# Output of a DFT surrogate for known or invented materials (not calculations)

Q: What does ML-r2SCAN meta-GGA give for orthorhombic K4Al10Ga2Mo6Se2O41 (Pca2_1, no. 29)?
A: The modulus of hydrostatic compression is 50 GPa.